Formula, Space group, Case, Functional, Remark, Acceptor level (0/1-) above E_v [eV]
AgYSe₂, I4̄2d, vacant selenium site (Va_Se), ML-r2SCAN+rVV10 with HSE06 band edges, further charges may be stable, 2.21